Machine-learning estimates, not calculations

compound & space group & case & theory & remark & result \\
\hline
4H-silicon carbide & - & tungsten–zinc complex ($\mathrm{W_{Si}}$–$\mathrm{Zn_{Si}}$) & surrogate hybrid DFT (HSE06) & - & binding energy (positive = bound) for $\mathrm{W_{Si}}^{•}$ + $\mathrm{Zn_{Si}}$′′ -> ($\mathrm{W_{Si}}$–$\mathrm{Zn_{Si}}$)′ 1.23 eV \\
silicon & - & silver–magnesium complex ($\mathrm{Ag_{Si}}$–$\mathrm{Mg_{Si}}$) & ML-estimated hybrid DFT (HSE06) & shallow levels aren't counted & (0/−1) CTL above the VBM 0.57 eV \\
zinc oxide & - & hafnium–chromium complex ($\mathrm{Hf_{Zn}}$–$\mathrm{Cr_{i}}$) & estimated hybrid DFT (HSE06) & - & binding energy (positive = bound) for neutral pair from neutral constituents 0.33 eV \\
beta-silicon nitride & - & magnesium–nitrogen complex ($\mathrm{Mg_{Si}}$–$\mathrm{N_{i}}$) & estimated hybrid DFT (HSE06) & - & binding energy (positive = bound) for neutral pair from neutral constituents 3.4 eV \\
hexagonal lanthanum oxide & P$\bar{3}$m1, no. 164 & antimony–silicon complex ($\mathrm{Sb_{La}}$–$\mathrm{Si_{La}}$) & ML-estimated hybrid DFT (HSE06) & shallow levels aren't counted & (−1/−3) CTL above the VBM 4.7 eV \\
wurtzite GaN & P63mc & interstitial H next to interstitial O & estimated hybrid DFT (HSE06) & shallow levels aren't counted & (+1/−1) CTL above the VBM 2.03 eV \\
GaAs & F-43m & C migration by the vacancy mechanism, zinc-blende, on As's site, paired with a vacancy of As, charge -2 & ML-DFT (r2SCAN) & - & migration barrier 2.54 eV \\
alpha-quartz silica & P3$_2$21, no. 154 & boron–iron complex ($\mathrm{B_{Si}}$–$\mathrm{Fe_{i}}$) & estimated hybrid DFT (HSE06) & shallow levels aren't counted & (+1/0) CTL above the VBM 3.14 eV \\
germanium & - & platinum–lithium complex ($\mathrm{Pt_{Ge}}$–$\mathrm{Li_{i}}$) & surrogate hybrid DFT (HSE06) & - & binding energy (positive = bound) for neutral pair from neutral constituents 0.86 eV \\
aluminum nitride & - & tin–vacancy complex ($\mathrm{Sn_{Al}}$–$\mathrm{V_{N}}$) & surrogate hybrid DFT (HSE06) & - & binding energy (positive = bound) for neutral pair from neutral constituents 3.15 eV \\
rutile titanium dioxide & - & tin–hydrogen complex ($\mathrm{Sn_{Ti}}$–$\mathrm{H_{i}}$) & estimated hybrid DFT (HSE06) & - & binding energy (positive = bound) for neutral pair from neutral constituents -0.07 eV \\
tetragonal tin monoxide & P4/nmm, no. 129 & strontium interstitial migration, 2+ charge state & surrogate hybrid DFT (HSE06) & - & migration barrier 0.78 eV \\
alpha-alumina & - & barium–sulfur complex ($\mathrm{Ba_{Al}}$–$\mathrm{S_{O}}$) & estimated hybrid DFT (HSE06) & shallow levels aren't counted & (+4/+3) CTL above the VBM 0.32 eV \\
zinc telluride & - & carbon–nitrogen complex ($\mathrm{C_{Te}}$–$\mathrm{N_{i}}$) & ML-estimated hybrid DFT (HSE06) & shallow levels aren't counted & (+1/0) CTL below the CBM 2.09 eV \\
zinc-blende InP & F-43m & Ga on P's site next to interstitial P & ML-hybrid DFT (HSE06) & shallow levels aren't counted & (+3/+1) CTL above the VBM 0.17 eV \\
cubic scandium oxide & - & aluminum–iron complex ($\mathrm{Al_{Sc}}$–$\mathrm{Fe_{i}}$) & ML-estimated hybrid DFT (HSE06) & shallow levels aren't counted & (+1/0) CTL above the VBM 4.12 eV \\
alpha-calcium fluoride & - & carbon–lithium complex ($\mathrm{C_{Ca}}$–$\mathrm{Li_{Ca}}$) & estimated hybrid DFT (HSE06) & shallow levels aren't counted & (−4/−5) CTL above the VBM 8.6 eV \\
cubic carbon & Fd$\bar{3}$m, no. 227 & boron on a lattice site neighboring vanadium on a lattice site & ML-estimated hybrid DFT (HSE06) & shallow levels aren't counted & (+1/0) CTL below the CBM 4.8 eV \\
rutile tin dioxide & P4$_2$/mnm, no. 136 & arsenic interstitial migration, 1- charge state & ML-estimated hybrid DFT (HSE06) & - & migration barrier 0.92 eV \\
rhombohedral LaAlO3 & R-3c & Se on O's site next to interstitial H & ML-hybrid DFT (HSE06) & - & binding energy (positive = bound) for $\mathrm{Se_{O}}^{••••}$ + $\mathrm{H_{i}}^{•}$ -> ($\mathrm{Se_{O}}$–$\mathrm{H_{i}}$)$^{•••••}$ -0.28 eV \\
nickel & - & $\mathrm{V_{Ni}}$-mediated $\mathrm{S_{Ni}}$ diffusion & ML-DFT (r2SCAN) & - & migration barrier 1.11 eV \\
monoclinic hafnium oxide & P2$_1$/c, no. 14 & boron–copper complex ($\mathrm{B_{Hf}}$–$\mathrm{Cu_{i}}$) & ML-hybrid DFT (HSE06) & - & binding energy (positive = bound) for $\mathrm{B_{Hf}}$′ + $\mathrm{Cu_{i}}^{•}$ -> ($\mathrm{B_{Hf}}$–$\mathrm{Cu_{i}}$)$^{×}$ 1.7 eV \\
h-boron nitride & - & titanium–vacancy complex ($\mathrm{Ti_{B}}$–$\mathrm{V_{B}}$) & estimated hybrid DFT (HSE06) & shallow levels aren't counted & (+1/0) CTL above the VBM 0.95 eV \\
tetragonal strontium titanate & I4/mcm, no. 140 & chlorine–lanthanum complex ($\mathrm{Cl_{O}}$–$\mathrm{La_{Sr}}$) & estimated hybrid DFT (HSE06) & - & binding energy (positive = bound) for $\mathrm{Cl_{O}}^{•}$ + $\mathrm{La_{Sr}}^{•}$ -> ($\mathrm{Cl_{O}}$–$\mathrm{La_{Sr}}$)$^{••}$ -0.23 eV \\
orthorhombic nickel monosilicide & Pnma, no. 62 & $\mathrm{V_{Ni}}$-mediated $\mathrm{O_{Ni}}$ diffusion & ML-DFT (r2SCAN) & - & migration barrier 2.11 eV \\
gallium phosphide & - & hydrogen–phosphorus complex ($\mathrm{H_{i}}$–$\mathrm{P_{i}}$) & surrogate hybrid DFT (HSE06) & shallow levels aren't counted & (+1/0) CTL above the VBM 0.37 eV \\
tetragonal hafnium silicate & I4$_1$/amd, no. 141 & chlorine–oxygen complex ($\mathrm{Cl_{O}}$–$\mathrm{O_{Si}}$) & ML-hybrid DFT (HSE06) & shallow levels aren't counted & (+3/+2) CTL below the CBM 6.38 eV \\
bixbyite indium oxide & Ia$\bar{3}$, no. 206 & cobalt–hydrogen complex ($\mathrm{Co_{i}}$–$\mathrm{H_{i}}$) & ML-predicted hybrid DFT (HSE06) & - & binding energy (positive = bound) for $\mathrm{Co_{i}}^{•}$ + $\mathrm{H_{i}}^{•}$ -> ($\mathrm{Co_{i}}$–$\mathrm{H_{i}}$)$^{••}$ -0.18 eV \\
monoclinic zirconia & P2$_1$/c, no. 14 & selenium–copper complex ($\mathrm{Se_{O}}$–$\mathrm{Cu_{i}}$) & ML-predicted hybrid DFT (HSE06) & - & binding energy (positive = bound) for Fermi level at the host's own trapped hole's level -1.34 eV \\
monoclinic ordered Hf$_{0.5}$Zr$_{0.5}$O$_2$ & Pc, no. 7 & vacancy–sodium complex ($\mathrm{V_{Zr}}$–$\mathrm{Na_{i}}$), modeled as an ordered alloy & estimated hybrid DFT (HSE06) & - & binding energy (positive = bound) for $\mathrm{V_{Zr}}$′ + $\mathrm{Na_{i}}^{•}$ -> ($\mathrm{V_{Zr}}$–$\mathrm{Na_{i}}$)$^{×}$ 1.89 eV \\
zincblende Si$_{0.5}$Ge$_{0.5}$ & F$\bar{4}$3m, no. 216 & boron–hydrogen complex ($\mathrm{B_{Si}}$–$\mathrm{H_{Ge}}$), modeled as an ordered alloy & estimated hybrid DFT (HSE06) & - & binding energy (positive = bound) for Fermi level in the middle of the gap -0.63 eV \\
zincblende zinc sulfide & F$\bar{4}$3m, no. 216 & $\mathrm{V_{Zn}}$-mediated $\mathrm{La_{Zn}}$ diffusion, 1- charge state & ML-predicted DFT (r2SCAN) & - & migration barrier 1.8 eV \\